Estimates, from a fitted model

The ML-estimated elastic constant C12 shown by Ho3Re3P7 is 116 GPa.
The ML-estimated elastic constant C12 shown by Al2Mo is 334 GPa.